# Surrogate-model predictions (not calculations)

We ran ML-r2SCAN on ZnCa₂Ir [C2/m] and found that its elastic tensor component C11 is 73 GPa.
When Cs₃K₃Zr₃In₂Te₁₁ [P2₁2₁2] is calculated with ML-r2SCAN+rVV10 shifted to the HSE06 gap, the 589 nm refractive index is 3.04.
When CaCrO4 [I41/a] (at 300 K) is calculated with ML-r2SCAN, the c-axis lattice thermal conductivity is 2.92 W/m-K.
We ran ML-r2SCAN+rVV10 and r2SCAN on PtB2Mo4O16 [C2/c] and found that its max. polar LO freq. is 1173 cm-1.
We ran ML-r2SCAN on Ru2NbSn [Fm-3m] and found that its R(550 nm) is 53.4 %.
When ScAl₂NiTe₂O₁₂ [Pc] is calculated with ML-r2SCAN+U, the F_vib including zero-point energy at 50 K is 80.0 meV per atom.
When orthorhombic GeS(100) covered by monoclinic GeS₂(001) is calculated with ML-r2SCAN+rVV10 with HSE06 band edges, the barrier height for electrons going from GeS to GeS₂ is -0.34 eV.
We ran ML-r2SCAN shifted to the HSE06 gap on MgZnTe₂ [I4̄2d] and found that its ideal PCE at 0.5 μm absorber thickness (direct transitions only) is 6.9 %.
When SrLaNi2Ge4 [Amm2] is calculated with ML-r2SCAN, the σ_abs/V for a small spherical nanoparticle in water at λ = 700–1350 nm is 8.33 μm²/μm³.
We ran ML-r2SCAN+rVV10 on InSnSb [R3m] and found that its volume is 29.2 A^3/atom.
We ran ML-r2SCAN on Zr₂NbC₂ [C2/m] and found that its elastic tensor component C44 is 105.5 GPa.
We ran ML-r2SCAN on TaVPt [Imma] and found that its saturation magnetization is 0.025 T.